Cu<sub>2</sub>Sr<sub>4</sub>O<sub>7</sub> (P2<sub>1</sub>/c); ML-r²SCAN; hole effective mass 3.0 m₀
Fe<sub>3</sub>V<sub>2</sub>Si<sub>2</sub> (R3m); ML-r²SCAN; hole effective mass 1.4 m₀